# Estimates from a network trained on simulations for possibly hypothetical materials (not calculations)

At the ML-r²SCAN+rVV10 level, triclinic NbIrS<sub>4</sub> in P-1 shows an average electron effective mass of 1.10 m_0.
At the ML-r²SCAN+U level, triclinic MnV<sub>3</sub>(PO<sub>4</sub>)<sub>6</sub> in P1 shows an average electron effective mass of 4.6 m_0.
According to ML-DFT (r2SCAN), TlScCrO6 in P-1 has an average electron effective mass of 3.0 m_0.
At the ML-hybrid DFT (HSE06) level, trigonal B<sub>3</sub>AsP<sub>2</sub> in P3m1 shows an average electron effective mass of 0.33 m_0.
At the ML-r²SCAN+rVV10 level, monoclinic Tl<sub>3</sub>LaI<sub>6</sub> in C2 shows an average electron effective mass of 2.41 m_0.
At the ML-r²SCAN+rVV10 level, C2H5N4O3PZn in C2/c shows an average electron effective mass of 6.3 m_0.
At the ML-r²SCAN+rVV10 level, rhombohedral Ag<sub>2</sub>PbO<sub>2</sub> in R-3m shows an average electron effective mass of 0.49 m_0.
At the ML-r²SCAN+rVV10 level, tetragonal EuMg<sub>4</sub>BiSb<sub>2</sub> in P4/mmm shows an average electron effective mass of 0.33 m_0.
According to ML-DFT (r2SCAN), rhombohedral LaLu(BO<sub>3</sub>)<sub>2</sub> in R-3 has an average electron effective mass of 3.8 m_0.
According to ML-DFT (r2SCAN), trigonal Sr<sub>6</sub>Ca<sub>2</sub>Gd<sub>4</sub>TaNb<sub>3</sub>O<sub>24</sub> in P3m1 has an average electron effective mass of 1.52 m_0.
At the ML-DFT (r2SCAN) level, orthorhombic CaLa<sub>4</sub>MgF<sub>16</sub> in Aea2 shows an average electron effective mass of 22.9 m_0.
At the ML-r²SCAN+U level, rhombohedral LiBeTiF<sub>7</sub> in R3 shows an average electron effective mass of 39 m_0.
According to ML-DFT (r2SCAN), monoclinic Cs<sub>3</sub>La<sub>2</sub>AuS<sub>4</sub> in P2<sub>1</sub>/m has an average electron effective mass of 0.67 m_0.
According to ML-r²SCAN+rVV10, triclinic Ni(PF<sub>6</sub>)Br in P1 has an average electron effective mass of 24.4 m_0.
At the ML-r²SCAN+U level, Cl4 H2 Mn1 in No. 12 shows an average electron effective mass of 2.63 m_0.
At the ML-r²SCAN+rVV10 level, monoclinic In<sub>2</sub>BAlTe<sub>6</sub> in C2/c shows an average electron effective mass of 0.50 m_0.
According to ML-DFT (r2SCAN), NaSrRhH6 in F-43m has an average electron effective mass of 0.60 m_0.
According to ML-DFT (r2SCAN), monoclinic CsNa<sub>3</sub>U<sub>4</sub>W<sub>2</sub>O<sub>20</sub> in C2/c has an average electron effective mass of 30 m_0.
According to ML-r²SCAN+rVV10, monoclinic Rb<sub>6</sub>MnPb<sub>2</sub>Br<sub>12</sub> in Cm has an average electron effective mass of 1.03 m_0.
At the ML-r²SCAN+U level, Sr2Cr2O7 in P-1 shows an average electron effective mass of 9.5 m_0.
According to ML-r²SCAN+rVV10, tetragonal Fr<sub>4</sub>MnS<sub>4</sub> in P4<sub>2</sub>/nmc has an average electron effective mass of 4.2 m_0.
At the ML-DFT (r2SCAN) level, rhombohedral Ba<sub>6</sub>H<sub>7</sub>F<sub>5</sub> in R3m shows an average electron effective mass of 1.25 m_0.
At the ML-r²SCAN+U level, triclinic NiSc<sub>3</sub>O<sub>6</sub> in P1 shows an average electron effective mass of 8.1 m_0.
According to ML-r²SCAN+rVV10, LiGeH12N4Cl7 in R3c has an average electron effective mass of 0.71 m_0.
At the ML-DFT (r2SCAN) level, Ba3Sr3S2O12 in Cmm2 shows an average electron effective mass of 0.62 m_0.
At the ML-r²SCAN+rVV10 level, monoclinic Cs<sub>3</sub>GeTe<sub>3</sub> in C2/m shows an average electron effective mass of 0.65 m_0.
At the ML-DFT (r2SCAN) level, monoclinic FrNH<sub>2</sub> in P2<sub>1</sub>/m shows an average electron effective mass of 0.34 m_0.
At the ML-r²SCAN+rVV10 level, rhombohedral Ca<sub>2</sub>Lu<sub>2</sub>O<sub>5</sub> in R-3m shows an average electron effective mass of 0.62 m_0.
At the ML-r²SCAN+rVV10 level, triclinic C<sub>12</sub>H<sub>8</sub>BrNO<sub>2</sub>S<sub>2</sub> in P-1 shows an average electron effective mass of 6.0 m_0.
At the ML-r²SCAN+rVV10 level, C6H10GdN3O11B2 in C2/c shows an average electron effective mass of 15.2 m_0.
At the ML-r²SCAN+rVV10, without spin-orbit coupling, over all directions level, rhombohedral Mg<sub>2</sub>GeTe<sub>4</sub> in R-3 shows an average electron effective mass of 0.73 m_0.
According to ML-DFT (r2SCAN), monoclinic BaZnB<sub>2</sub>O<sub>5</sub> in C2 has an average electron effective mass of 0.53 m_0.